Provenance: each value below was estimated by a machine-learned model emulating the named method, and none was calculated or measured. Some random noise has been added.

For reference, the ML-predicted r2SCAN segregation energy for substitutional Al on the Si site at the interface of Si₃Ge(001) with an overlayer of a-Y₂Zr₂O₇ (remark: an idealized interface; a learned potential made the glass) is -1.2 eV.
Checked the ML-predicted r2SCAN interface segregation energy (lowest-energy interface site minus semiconductor bulk site) for an extra Zn atom between lattice sites where La meets Si(001) (remark: an idealized interface) and got about -2.4 eV.
With exchange and correlation described by ML-predicted r2SCAN, the minimum segregation energy (interface minus semiconductor interior, at the most favourable site) for Be occupying one Si site at the interface of Si(001) with an overlayer of Ni₂Ga₃ (remark: an idealized interface) is -2.0 eV.
The short answer is that the ML-predicted r2SCAN segregation energy (final minus initial energy as the dopant leaves the semiconductor interior for the best interface site) for one Fe atom in an interstitial position at the interface of Sr on Si(111) (remark: an idealized interface) is -1.7 eV.
System: the Ag/Si(110) interface with Mg on a host lattice site (remark: an idealized interface); functional: ML-predicted r2SCAN; segregation energy per dopant atom: -2.8 eV.
Our ML-predicted r2SCAN estimate of the interfacial dopant segregation energy for an interstitial Ni atom at the interface of Ge(110) with an overlayer of CaSi (remark: an idealized interface) is about -0.7 eV.
For an extra Pt atom between lattice sites at an interface site in the Nb₃Rh (relaxed from COD 1538197)/Si(001) stack (remark: an idealized interface), we find the ML-predicted r2SCAN segregation energy per dopant atom to be -1.6 eV.
Within the ML-predicted r2SCAN approximation, the best-site segregation energy (interface minus semiconductor interior) for interstitial Co sitting between the ZrSi film and the Si(110) surface (remark: an idealized interface) takes the value -2.5 eV.
Note that the ML-predicted r2SCAN energy of segregation (dopant at the optimal interface site minus dopant in the semiconductor) for substitutional As on the Ge site sitting between the W (bcc) film and the Ge(001) surface (remark: an idealized interface) is about -1.5 eV.
Modelling Co at an interstitial site where Pd meets Si(111) (remark: an idealized interface) with ML-predicted r2SCAN, one finds that the segregation energy is -2.1 eV.
Based on ML-predicted r2SCAN, the solute segregation energy (energy with the dopant at its preferred interface site less that with it in the semiconductor) for Zn on Si(110) with Co at an interstitial site at the interface (remark: an idealized interface) is estimated at about -1.8 eV.
System: the TiIr/Si(001) interface with an extra W atom between lattice sites (remark: an idealized interface); functional: ML-predicted r2SCAN; interfacial segregation energy (energy at the preferred interface site, taking the semiconductor interior as zero): -2.6 eV.
Note on an extra Cr atom between lattice sites at the a-Ho₂Si₂O₇/Si(001) interface (remark: an idealized interface; a learned potential made the glass): dopant segregation energy (best interface site relative to the semiconductor interior, negative if the interface is preferred) with ML-predicted r2SCAN is -2.3 eV.
ML-predicted r2SCAN puts the segregation energy per atom (most stable interface position minus a position inside the semiconductor) for the Cu_i defect at the junction of TaRh₃ and Si(110) (remark: an idealized interface) at -1.2 eV.
If ML-predicted r2SCAN is used for an extra Ru atom between lattice sites at the junction of Ga and Si(110) (remark: an idealized interface), the resulting segregation energy (energy change on moving the dopant from inside the semiconductor to its most stable interface site) is about -2.2 eV.
